Note: every value here is a machine-learned estimate of the named method's result; none was calculated or measured. Some random noise has been added.

For the binding energy for neutral defects (positive means attraction) of interstitial N next to interstitial Na in β-Ga2O3 (C2/m), ML-HSE06 yields 2.9 eV.
Applied to the rhodium(001)/aluminum fluoride (101̄0) interface with 2.5e14 C atoms per square centimetre (remark: this method failed a lab check: a work of adhesion's change between two substrates), ML-r²SCAN+rVV10 gives the relaxed interfacial work of separation as 0.25 J/m2.
The attachment energy (one extra neutral interstitial joining a neutral cluster, positive if bound) for the vacancy-centred Si3V cluster in diamond-cubic Ge (Fd-3m) after capturing an extra Zn atom between lattice sites, according to ML-HSE06, is 4.9 eV.
The ML-HSE06 Eb (> 0 is attractive) for neutral pair from neutral constituents for a zinc-for-germanium substitution adjacent to an antimony-for-germanium substitution in zinc-blende Si0.5Ge0.5 (an ordered alloy) is 1.24 eV.
When a single Zn atom replacing Ge in the interfacial region of dinickel silicide (Co2Si type)/germanium(110) (remark: an idealized interface) is treated with ML-r2SCAN, the segregation energy (minimum dopant energy over interface sites minus its energy within the semiconductor) is -0.8 eV.
Going by ML-HSE06, the complex binding energy (energy cost of separating the pair) for neutral pair from neutral constituents for Co on Ge's site next to interstitial H in zinc-blende SiGe (F-43m, an ordered alloy) should be about 2.2 eV.
Q: What is the ML-HSE06 binding energy of the added interstitial for a vacancy decorated with one Sb on adjacent substitutional sites in Si with interstitial Ta attached (remark: all defects neutral)? A: 3.0 eV.
Question: For a vacancy whose nearest neighbours include two Bi and one Sb in diamond cubic Si, what is the total binding energy (neutral cluster relative to all its separate neutral parts, positive if bound) in ML-HSE06? Answer: about 5.17 eV.
Applied to Ga-site Mo complexed with Ga-site Y (Mo_Ga–Y_Ga) in zincblende GaP (F-43m), ML-HSE06 gives the binding energy of the complex for neutral pair from neutral constituents (positive if bound) as about 0.2 eV.
Turning to the Ruᵢ–Scᵢ center in ZnTe, the ML-HSE06 binding energy (positive if they attract) (between neutral defects) amounts to 2.0 eV.
The entry for the F–Sb complex (F_O–Sb_O) in C-type Y2O3 records the ML-HSE06 binding energy (positive if they attract) (between neutral defects) as about 3.32 eV.
